Output of a DFT surrogate for materials that may not exist.

We ran ML-r²SCAN+U on the magnesium cobalt platinum oxide MgCoPtO$_4$ (Imma, #74) and found that its predicted change in the smallest direct energy gap per unit volumetric strain is -0.43 eV.
When the potassium scandium tin sulfide K$_3$Sc$_3$SnS$_8$ (R$\bar{3}$m, #166) is calculated with ML-r2SCAN, the predicted change in the smallest direct energy gap per unit volumetric strain is 1.16 eV.
We ran ML-r²SCAN+rVV10 on C$_9$H$_6$N$_{12}$O$_4$Zn$_4$ (R3m, #160) and found that its predicted change in the smallest direct energy gap per unit volumetric strain is 1.36 eV.
When C12H10Ru2O7S2Zn2 (P-1) is calculated with ML-r²SCAN+rVV10, the predicted change in the smallest direct energy gap per unit volumetric strain is 0.28 eV.
When Cu$_2$Ra$_3$O$_4$F$_2$ (I4/mmm, #139) is calculated with ML-r2SCAN, the predicted change in the smallest direct energy gap per unit volumetric strain is -0.96 eV.
We ran ML-r²SCAN+U on Co2(CrO4)3 (R-3c) and found that its predicted change in the smallest direct energy gap per unit volumetric strain is -0.01 eV.
When Ba$_2$MgB$_2$O$_6$ (R$\bar{3}$m, #166) is calculated with ML-r2SCAN, the predicted change in the smallest direct energy gap per unit volumetric strain is -5.79 eV.
When the strontium lanthanum phosphide Sr$_3$LaP$_3$ (Cc, #9) is calculated with ML-r²SCAN+rVV10, the predicted change in the smallest direct energy gap per unit volumetric strain is 2.02 eV.